Estimates, from a fitted model

Columns: ML-estimated compression modulus [GPa]; ML-estimated atomic volume [Å³]; ML-estimated thermal conductivity [W/m·K]
CaTe$_{6}$, 23 33.8 8.1
HgS0.17Se0.83 (space group F-43m), 56 27.4 0.77
EuTb$_{2}$Si$_{6}$, 80 19.01 13.8
Mo$_{4}$Mn$_{3}$P$_{6}$O$_{24}$, 90 12.33 4.03
Al$_{0.2}$Ga$_{0.8}$F$_{3}$, 35 11.55 6.4
AlSc$_{2}$Si$_{2}$, 100 17.29 28.1
RbLi2O3, 46 12.79 1.51
CrAlO$_{3}$, 240 9.02 8.2
Ti4SiWC4, 210 11.32 20.6
MgRbF$_{4}$, 38 14.72 2.35
Ru$_{2}$Rh, 290 13.57 91
ErP12Ru4 (space group Im-3), 180 15.08 6.5
Al$_{0.8}$Co$_{6.32}$Nb$_{0.0264}$W$_{0.8536}$, 210 11.58 20.3
Mg$_{0.5}$Pt$_{3.5}$, 250 14.88 55
HfMgO3 (space group R-3), 170 11.28 7.6
B$_{0.6}$Fe$_{0.4}$PO$_{4}$, 57 11.40 5.1
Sr$_{0.8}$Eu$_{0.2}$Sb$_{2}$, 36 31.1 1.24
Sm2P2HCO10, 90 11.60 1.54
CsAs$_{3}$F$_{10}$, 13 17.43 0.85
Nb$_{2}$AsN (space group P6$_{3}$/mmc, hexagonal), 230 13.76 18.9
AlLaSe$_{3}$, 61 25.0 0.97
SiPd$_{3}$, 180 13.99 10.1
SO, 9 19.49 4.33
TaTiAlH, 140 13.11 27.1
FeKAs, 35 23.4 4.98
Tb3AlI3Br9, 15 35.2 0.491
MnTe$_{4}$, 28 30.7 1.34
N$_{6}$H$_{5}$PrO$_{8}$, 23 11.01 1.32
Ca$_{0.83}$La$_{0.17}$MnO$_{3}$, 180 10.71 3.14
Ni$_{2}$GeS$_{4}$, 90 16.72 3.22
CsPb2I5, 11 42.8 0.313
Al$_{0.9}$Ga$_{0.1}$H$_{3}$ (space group R-3c, rhombohedral), 38 8.91 8.7